Estimates for ideal, clean interfaces

- BaSrTi2O6(100) [I4mm] [perovskite (110)] grown on BP(110) [F-43m]: ML-r2SCAN+rVV10 work of separation per unit area 1.7 J/m2
- Na(110) [Im-3m] grown on NbP(101) [I41md]: ML-r2SCAN+rVV10 work of separation per unit area 1.7 J/m2
- W(111) [Im-3m] grown on Ag3Sn(100) [Pmmn]: ML-r2SCAN+rVV10 work of separation per unit area 3.1 J/m2
- RuO2(100) [P42/mnm] grown on HfTe2(0001) [P-3m1]: ML-r2SCAN+rVV10 work of separation per unit area 0.3 J/m2
- Fd-3m PrPt2(111) on Fm-3m CaF2(110): ML-r2SCAN+rVV10 (remark: this method failed a lab check: work of separation) work of separation per unit area 1 J/m2
- SrMg(100) [Pm-3m] grown on ZrSi2(010) [Cmcm]: ML-r2SCAN+rVV10 work of separation per unit area 2.3 J/m2
- Cu(100) [Fm-3m] grown on IrGe4(0001) [P3121]: ML-r2SCAN+rVV10 work of separation per unit area 2.6 J/m2